SrYCuS3(1-24) in No. 2, from the bulk band edges by ML-HSE06 -> ionization energy 5.0 eV
Mg3ZnSe4(210) in No. 215, from the bulk band edges by ML-HSE06 -> ionization energy 6.8 eV
AuPO4(130) in No. 15, from the bulk band edges by ML-HSE06 -> ionization energy 9.0 eV
TlPt2S3(0001) in No. 166, from the bulk band edges by ML-r²SCAN -> ionization energy 4.7 eV
HgWO4 in Cmmm, (131) surface, from the bulk band edges by ML-r2SCAN+U -> ionization energy 7.3 eV
In2AlSb3 in I-4m2, (116) surface, from the bulk band edges by ML-r2SCAN+rVV10 -> ionization energy 4.8 eV
In2AlCrSe6(110) in No. 15, from the bulk band edges by ML-r²SCAN -> ionization energy 5.8 eV
Ba2AlTaO6(100) in No. 46, from the bulk band edges by ML-HSE06 -> ionization energy 5.7 eV
Sn4Ge8O3F22(100) in No. 205, from the bulk band edges by ML-HSE06 -> ionization energy 7.2 eV
La5Ti4RuO18(01-15) in No. 146, from the bulk band edges by ML-HSE06 -> ionization energy 6.9 eV
CaZn5As4 in P-3m1, (10-10) surface, from the bulk band edges by ML-HSE06 -> ionization energy 4.2 eV
Ba3ZrO5 in I4/mcm, (001) surface, from the bulk band edges by ML-r²SCAN -> ionization energy 2.5 eV
SrCaGeS4 in P21/m, (10-1) surface, from the bulk band edges by ML-r2SCAN+rVV10 -> ionization energy 4.8 eV
Na2AlGaC2(110) in No. 12, from the bulk band edges by ML-HSE06 -> ionization energy 3.2 eV
LiMg(SO4)F(100) in No. 62, from the bulk band edges by ML-r²SCAN -> ionization energy 8.4 eV
MnCd2O4(210) in No. 135, from the bulk band edges by ML-HSE06 -> ionization energy 6.7 eV
SrNiO3(10-12) in No. 194, from the bulk band edges by ML-r2SCAN+U -> ionization energy 6.6 eV
Ba2CaB6O12 in R-3c, (0001) surface, from the bulk band edges by ML-r²SCAN -> ionization energy 5.7 eV
Cs2Al4SiP6(100) in No. 115, from the bulk band edges by ML-HSE06 -> ionization energy 4.6 eV
NdSe2 in P21/c, (100) surface, from the bulk band edges by ML-r2SCAN+rVV10 (remark: 4f levels left out) -> ionization energy 5.4 eV
Sr2PtO4 in Pbam, (110) surface, from the bulk band edges by ML-HSE06 -> ionization energy 3.1 eV
Sb3O4I(011) in No. 13, from the bulk band edges by ML-HSE06 -> ionization energy 6.1 eV
C4H20B6N2O14(102) in No. 2, from the bulk band edges by ML-HSE06 -> ionization energy 7.8 eV
Ag2MoO4(10-11) in No. 148, from the bulk band edges by ML-HSE06 -> ionization energy 6.9 eV
FeS2 in Pnnm, (100) surface, from the bulk band edges by ML-r²SCAN -> ionization energy 5.8 eV
Ca2EuBi2(01-11) in No. 164, from the bulk band edges by ML-r2SCAN+rVV10 -> ionization energy 2.8 eV
AgRhO2(20-25) in No. 166, from the bulk band edges by ML-HSE06 -> ionization energy 5.9 eV
KCuNi2Pd2F12(100) in No. 1, from the bulk band edges by ML-r2SCAN+U -> ionization energy 7.1 eV
LiVF5·H2O(10-1) in No. 5, from the bulk band edges by ML-HSE06 -> ionization energy 8.1 eV
C17H12ClNO2 in P-1, (201) surface, from the bulk band edges by ML-HSE06 -> ionization energy 6.0 eV
GeMoO5(130) in No. 15, from the bulk band edges by ML-r2SCAN+U -> ionization energy 8.7 eV
Sr2MnAs2(130) in No. 72, from the bulk band edges by ML-r2SCAN+rVV10 -> ionization energy 2.9 eV